At the ML-DFT-r2SCAN level, RaMnS$_3$ (P6$_3$/mmc, #194) shows an electronic permittivity by r2SCAN of 9.1.
According to an ML model of a learned potential, amorphous Si$_{26.5}$Y$_{10.2}$Al$_{1.1}$O$_{45.9}$N$_{16.1}$ has a density of 3.35 g/cm³.
According to ML-DFT-r2SCAN, LiIn(CN$_2$)$_2$ (Pbcn, #60) has a formation energy of -0.29 eV per atom.
At the ML-DFT-r2SCAN level, ordered Mg$_{0.75}$Zn$_{0.25}$S (P$\bar{4}$3m, #215) shows an electronic permittivity of 4.12.
According to ML-HSE06+SOC, the AlAs–In$_{0.1875}$Al$_{0.8125}$As$_{0.5625}$P$_{0.4375}$ heterointerface, strained to In$_{0.25}$Al$_{0.75}$P (001) (remark: this method failed a lab check) has an electron barrier from the first layer into the second of 0.00 eV.
According to ML-DFT-r2SCAN, a-SiO$_2$/a-HfO$_2$ (oxide layer: 75% Sr + 25% Al) (remark: a learned potential made the glass; this method failed a lab check; the HfO2 is largely crystalline) has a threshold shift of -0.889 V.
According to ML-DFT-r2SCAN, MgCr$_4$AgAu$_2$ (Amm2, #38) has a bulk modulus of 102 GPa.
At the ML-r²SCAN+rVV10 level, amorphous Ge$_{36}$O$_{48}$N$_{16}$ (remark: a learned potential made the glass) shows a Young's modulus of 70 GPa.
According to ML-DFT-PBEsol, Ti$_2$Ga$_2$N (Pbca, #61) has a resistivity at 300 K of 42.8 μΩ cm.
According to ML-HSE06+SOC, In0.6875Al0.3125As0.875P0.125/Al0.5625Ga0.4375As0.6875Sb0.3125 on In0.5Al0.5As(001) (remark: this method failed a lab check) has an electron barrier from the first layer into the second of 0.59 eV.
According to ML-r²SCAN+rVV10, 2L-CoPS$_3$ (remark: this method failed a lab check) has a work of separation of 0.294 J/m².
At the ML-DFT-HSE06 level, Mn on Sc's site in BaSc2Si3O10 (P21/m) (remark: further charges may be stable) shows a transition level above valence band (0/-1) of 2.84 eV.